Learned estimates of DFT results for materials that may not exist:

With ML-r2SCAN+rVV10, we obtain for amorphous 75HfO2·13.8La2O3·6.3Na2O·5Y2O3 (remark: a learned potential made the glass) a formation energy per atom of -3.68 eV atom⁻¹. With ML-r2SCAN, we obtain for a Ti3Cd/amorphous ZrO2 stack, interfacial oxygen 2 nm⁻² (remark: a learned potential made the glass) a work of separation with slabs frozen at the interface geometry of 3.89 J/m^2. Calculations on amorphous Hf89N11 oxide with ML-r2SCAN+rVV10 (remark: a learned potential made the glass) yield a mass per unit volume of 9.03 g/cm3. Calculations on P6322 CaTa4O11(10-12) on top of F-43m CdSe(110) with ML-r2SCAN+rVV10 with HSE06 band edges yield a ΔEv (CaTa4O11 relative to CdSe) of -2.00 eV. With an ML model of the study of adsorption in HSE06 (starting from r2SCAN's structures), we obtain for the Al5Co2Fe3O15(010) surface (C2/c) a F adsorption energy (HSE06) of 0.40 eV. With ML-r2SCAN+rVV10, we obtain for As4Ba3Ga2 (C2/c) (at 300 K) a monoisotopic lattice thermal conductivity of 1.24 W/(m·K). With ML-r2SCAN+rVV10 with HSE06 band edges, we obtain for P-4m2 InGaAs2(112) [zincblende (110)] on top of Fm-3m PrN(100) (remark: 4f levels left out) a ΔEv (InGaAs2 relative to PrN) of 0.38 eV. With ML-r2SCAN+rVV10, we obtain for 1L GaSe contacted by NbSe2 an unrelaxed interfacial cleavage energy of 0.26 J/m^2. With ML-r2SCAN+D3, we obtain for amorphous Ge24Sb25Te12Se39 (remark: a learned potential made the glass) an estimated electronic gap not counting tail states of 1.24 eV. With ML-HSE06, we obtain for GaInS2Se (R3m) an electronic part of the relative permittivity (εel) of 6.41. Calculations on F-43m GaSb(110) on top of Ia-3 Y2O3(110) with ML-r2SCAN+rVV10 with HSE06 band edges yield a ΔEv (GaSb relative to Y2O3) of 3.04 eV. With ML-r2SCAN, we obtain for Al2Mo3O12 (Pbcn) (at 300 K) a monoisotopic lattice thermal conductivity of 2.91 W/(m·K). Calculations on the point defect N(O) in BaBiO3 (C2/m) (in the growth that favours it most) with ML-r2SCAN with HSE06 band edges (remark: further charges may be stable) yield a defect formation energy at mid-gap of 4.08 eV. Calculations on the VIr/InGaAs2(001) metal-semiconductor junction with ML-r2SCAN with HSE06 band edges (remark: this method failed a lab check) yield an n-type SBH of -0.03 eV. Calculations on the (110) surface of ZrGa26As27 (F-43m) with ML-r2SCAN yield an E_vac − EF of 4.71 eV. Calculations on the F2Ga2O7P2Pb(100) surface (Pmmn) (from the bulk band edges) with ML-r2SCAN+U yield a VBM depth below vacuum of 7.82 eV. With ML-r2SCAN+rVV10 with HSE06 band edges, we obtain for F-43m TiPtGe(110) contacted by R-3m PtCoO2(0001) (remark: this method failed a lab check) an n-type SBH of 1.11 eV. With ML-r2SCAN, we obtain for the Ge2RhRuSr(001) surface (I-4m2) a γ_surf of 0.97 J/m^2. Calculations on the P3SbTe4Y8(01-18) surface (R-3m) with ML-r2SCAN+rVV10 yield an E_vac − EF of 3.17 eV. With ML-r2SCAN, we obtain for C3Nb2Tc2 (P21/m) a G of 154 GPa. Calculations on amorphous Al0.67B0.28Si0.05O0.61N0.61 with ML-r2SCAN+rVV10 (remark: a learned potential made the glass) yield a Young's modulus of 173 GPa. Calculations on Cmc21 Si2N2O(110) on top of Pa-3 FeS2(100) with ML-r2SCAN+rVV10 with HSE06 band edges yield a ΔEv (Si2N2O relative to FeS2) of -0.63 eV. Calculations on LiGa2 (P6/mmm) with ML-r2SCAN yield an estimated bandgap energy of 0.00 eV. With ML-HSE06 on a learned potential's paths, we obtain for diffusion of interstitial In in C3In5N (P63mc) (ion charge: 3, path: the easiest) an activation barrier for hopping of 0.59 eV. With ML-HSE06, we obtain for amorphous 86.4GeO2·13.6Sc2O3 (remark: a learned potential made the glass) an estimated band gap including tail states of 4.74 eV. Calculations on the CoMn(101) surface (P4/mmm) with ML-RPBE yield a RPBE-calculated oxygen adsorption energy ΔE_O* of -0.78 eV. Calculations on the (010) surface of Zr2P (P-1) with ML-r2SCAN yield a γ_surf of 1.85 J/m^2. With ML-r2SCAN, we obtain for the (118) surface of La5Ga2Sn9 (Immm) an E_vac − EF of 3.68 eV. Calculations on P42/mnm MgF2(110) on top of Pmc21 AlInN2(100) [wurtzite (11-20)] with ML-r2SCAN+rVV10 with HSE06 band edges yield a ΔEv (MgF2 relative to AlInN2) of -4.61 eV. Calculations on BaZr0.75Ti0.25O3/LaInO3 on Ca0.5Pb0.5Hf0.25Sn0.75O3(001) with an ML model of a dielectric-dependent hybrid + spin-orbit coupling (remark: this method failed a lab check) yield a ΔEv (BaZr0.75Ti0.25O3 relative to LaInO3) of -0.39 eV. With ML-HSE06, on the structure from r2SCANh, we obtain for O8PbTi3 (Cmmm) a high-frequency dielectric constant (HSE06) of 5.94. Calculations on P63mc BeO(11-20) contacted by P21/m Ta2Se3(10-1) with ML-r2SCAN+rVV10 with HSE06 band edges (remark: this method failed a lab check) yield an n-type SBH of 5.51 eV.